Q: What does ML-r2SCAN+rVV10 give for Sr4SnS5 (space group I4)?
A: The mean electron mass is 0.41 m_e.